{"compound": "bilayer of YSiSe", "method": "ML-r2SCAN+rVV10", "remark": "this method failed a lab check", "work of separation [J/m2]": 0.361}
{"compound": "Cr2W2S3O9", "space_group": "P-62m", "method": "ML-DFT (r2SCAN)", "conduction-band effective mass [mₑ]": 1.37}
{"compound": "Li3Tl(NO3)4", "space_group": "R32", "system": "(0001) surface", "method": "ML-r2SCAN+rVV10", "ionization potential (IP) [eV]": 6.48}
{"compound": "trigonal AlNSc2Ti", "space_group": "P3221, no. 154", "system": "(10-12) slab", "method": "ML-DFT (r2SCAN)", "surface energy γ [J/m2]": 1.82}
{"compound": "rhombohedral BaGa3Se4", "space_group": "R3m, no. 160", "system": "F_Se, optimal growth conditions for forming the defect", "method": "ML-r2SCAN+rVV10 with HSE06 band edges", "remark": "further charges may be stable", "formation energy (E_F = E_g/2) [eV]": 1.27}
{"compound": "Zr3AgAu2", "space_group": "Cm", "method": "ML-DFT (r2SCAN)", "ω_p [eV]": 2.84}
{"compound": "interface of KTaO3 with LaxY1−xScO3 (x = 0.5), coherently strained to (001)-oriented BaSn0.75Ge0.25O3", "method": "an ML model of a dielectric-dependent hybrid + SOC", "remark": "this method failed a lab check", "CBO (La0.5Y0.5ScO3 relative to KTaO3) [eV]": 2.53}
{"compound": "PtAs2 (100) deposited on InP (110)", "method": "ML-r2SCAN+rVV10", "remark": "this method failed a lab check", "work of separation [J/m2]": 1.29}
{"compound": "TlCl4", "space_group": "C2/m", "method": "ML-hybrid DFT (HSE06)", "predicted E_g [eV]": 3.06}
{"compound": "Os(0001) on MgGa2O4(001) (spinel structure)", "method": "ML-r2SCAN+rVV10 with HSE06 band edges", "E_c − E_F at the interface [eV]": 1.78}
{"compound": "Zn(0001) on LaOCl(001) (matlockite structure)", "method": "ML-r2SCAN+rVV10 with HSE06 band edges", "E_c − E_F at the interface [eV]": 1.71}
{"compound": "rhombohedral CaN2Ti", "space_group": "R-3m, no. 166", "system": "Ti interstitial migration, ion charge: 2, path: the easiest", "method": "ML-HSE06 on a learned potential's paths", "barrier height for migration [eV]": 1.35}
{"compound": "zirconium in iridium at 600 K", "method": "ML-DFT (r2SCAN)", "GB segregation free energy [eV]": -0.77}
{"compound": "orthorhombic Se3Tb2", "space_group": "Pnma, no. 62", "method": "ML-HSE06+D3", "remark": "4f levels left out", "predicted E_g [eV]": 0.89}
{"compound": "ZnAl2Te4 (100) grown on Co3O4 (100)", "method": "ML-r2SCAN+rVV10 with HSE06 band edges", "VBO (ZnAl2Te4 relative to Co3O4) [eV]": 1.58}
{"compound": "orthorhombic PSe5Y6", "space_group": "Immm, no. 71", "method": "ML-DFT (r2SCAN)", "predicted E_g [eV]": 0.00}